Estimates, from a fitted model

compound | ML-estimated rigidity modulus [gigapascals]
SrKF3: 22.8
TiNd4CaO9: 69
BaLiCl3: 18.5
Bi2Na3: 9.5
Al0.8Co6.32W0.8272Ru0.0528: 99
Y2Co15.9Ti1.1: 57
Nb2GaB: 113
Mn3Ga2Se3O12: 35.6
Cr2GeC0.92N0.08: 83
NiRu2N: 102
Zr2GeV: 62
CoVMn: 82
Sn0.7In0.3: 13.8
RbYb3F10: 34.4
Nd0.63Ho0.37 (R-3m): 19.1
Fe2Ge2Rh: 60
Mg0.7Al0.15Li0.15B1.5Ga0.5: 73
Ge2Ag: 25.7
Y2AsO8Sb: 62
LiPb2N3: 35.6
O4AlC3: 12.4
Tb2O6Se: 56
InBMo: 97
Lu0.97La0.03: 28.0